{"compound": "(11-1) USbSe4 surface", "space_group": "C2/m", "method": "ML-r²SCAN+rVV10", "VBM depth below vacuum [eV]": 5.5}
{"compound": "(111) MnSi2O4 surface", "space_group": "P21/c", "method": "ML-r²SCAN+U", "VBM depth below vacuum [eV]": 5.5}
{"compound": "(10-2) Fe7Gd8O24 surface", "space_group": "P-1", "method": "ML-DFT (r2SCAN)", "VBM depth below vacuum [eV]": 5.1}
{"compound": "(110) MnMgGeTe3 surface", "space_group": "Pmn21", "method": "ML-r²SCAN+rVV10", "VBM depth below vacuum [eV]": 5.2}
{"compound": "(010) ScRbO2 surface", "space_group": "Cmce", "method": "ML-DFT (r2SCAN)", "VBM depth below vacuum [eV]": 3.8}
{"compound": "(100) Al3GaO6 surface", "space_group": "Pna21", "method": "ML-DFT (r2SCAN)", "VBM depth below vacuum [eV]": 6.8}
{"compound": "(100) InGa2ScO6 surface", "space_group": "P21/m", "method": "ML-DFT (r2SCAN)", "VBM depth below vacuum [eV]": 6.9}
{"compound": "(010) CdMn2GeSeS3 surface", "space_group": "Pmn21", "method": "ML-DFT (r2SCAN)", "VBM depth below vacuum [eV]": 5.4}
{"compound": "HgMoSeO7", "space_group": "Cmm2", "system": "(112) surface", "method": "ML-r²SCAN+U+rVV10", "VBM depth below vacuum [eV]": 8.0}
{"compound": "(10-10) IrRhK2S4 surface", "space_group": "P-3m1", "method": "ML-DFT (r2SCAN)", "VBM depth below vacuum [eV]": 3.4}
{"compound": "(10-14) AgBO3 surface", "space_group": "R-3", "method": "ML-DFT (r2SCAN)", "VBM depth below vacuum [eV]": 7.0}
{"compound": "Sr2BeGe3P4", "space_group": "C2/m", "system": "(22-1) surface", "method": "ML-DFT (r2SCAN)", "VBM depth below vacuum [eV]": 3.9}
{"compound": "(010) NiBa2PtO5 surface", "space_group": "Cmc21", "method": "ML-r²SCAN+U", "VBM depth below vacuum [eV]": 3.6}
{"compound": "(001) Sm2ZnO4 surface", "space_group": "Pbcn", "method": "ML-r²SCAN+rVV10", "remark": "4f levels left out", "VBM depth below vacuum [eV]": 5.9}
{"compound": "(10-14) Ba2ZrSnB4O12 surface", "space_group": "R-3", "method": "ML-DFT (r2SCAN)", "VBM depth below vacuum [eV]": 6.1}
{"compound": "Ba3Ga2Te6", "space_group": "C2/c", "system": "(100) surface", "method": "ML-r²SCAN+rVV10", "VBM depth below vacuum [eV]": 4.6}
{"compound": "(001) SrN3Cl surface", "space_group": "P21/m", "method": "ML-DFT (r2SCAN)", "VBM depth below vacuum [eV]": 6.5}
{"compound": "(11-1) LiH2As3O9 surface", "space_group": "P21/c", "method": "ML-DFT (r2SCAN)", "VBM depth below vacuum [eV]": 8.2}
{"compound": "(130) SnGa2O4 surface", "space_group": "Cmc21", "method": "ML-DFT (r2SCAN)", "VBM depth below vacuum [eV]": 6.0}
{"compound": "(10-10) diniobium pentoxide surface", "space_group": "P63/mmc", "method": "ML-DFT (r2SCAN)", "VBM depth below vacuum [eV]": 7.6}
{"compound": "SrLuScTe4", "space_group": "Pnma", "system": "(100) surface", "method": "ML-DFT (r2SCAN)", "VBM depth below vacuum [eV]": 4.6}
{"compound": "(02-21) Ag3BS3 surface", "space_group": "R3c", "method": "ML-r²SCAN+rVV10", "VBM depth below vacuum [eV]": 5.5}
{"compound": "(110) ferric telluride surface", "space_group": "Ima2", "method": "ML-DFT (r2SCAN)", "VBM depth below vacuum [eV]": 5.1}
{"compound": "TbP5O14", "space_group": "P21/c", "system": "(001) surface", "method": "ML-DFT (r2SCAN)", "remark": "4f levels left out", "VBM depth below vacuum [eV]": 8.0}
{"compound": "Nb2VO6", "space_group": "P42/mnm", "system": "(110) surface", "method": "ML-r²SCAN+U+rVV10", "VBM depth below vacuum [eV]": 4.8}
{"compound": "(11-2) Cu2CeTl2S4 surface", "space_group": "C2/m", "method": "ML-DFT (r2SCAN)", "VBM depth below vacuum [eV]": 4.7}
{"compound": "Na3InO3", "space_group": "P-1", "system": "(1-12) surface", "method": "ML-DFT (r2SCAN)", "VBM depth below vacuum [eV]": 4.1}
{"compound": "LiSr2Zn2AlN4", "space_group": "P21/m", "system": "(001) surface", "method": "ML-DFT (r2SCAN)", "VBM depth below vacuum [eV]": 2.6}
{"compound": "(1-11) FeMo2O10 surface", "space_group": "P-1", "method": "ML-DFT (r2SCAN)", "VBM depth below vacuum [eV]": 7.6}
{"compound": "Rb3KNa2Fe2F12", "space_group": "P4/nmm", "system": "(102) surface", "method": "ML-DFT (r2SCAN)", "VBM depth below vacuum [eV]": 5.4}
{"compound": "(100) Ca2GeSe4 surface", "space_group": "Ama2", "method": "ML-DFT (r2SCAN)", "VBM depth below vacuum [eV]": 5.4}
{"compound": "(2-1-12) Ca2K2Si2O7 surface", "space_group": "P-31m", "method": "ML-r²SCAN+rVV10", "VBM depth below vacuum [eV]": 4.3}